1. K2InGaO4 (space group I-4): ML-r2SCAN+rVV10 mean phonon frequency 288 cm-1
2. AgCrSnS4 (space group No. 74): ML-r2SCAN meta-GGA mean phonon frequency 213 cm-1